ML estimates for possibly hypothetical materials.

Crystal  Method  Remark  Work of separation [J/m²]
TiAl3(112) [I4/mmm] on top of Ni3Si(111) [Pm-3m]  ML-r²SCAN+rVV10  this method failed a lab check  4.05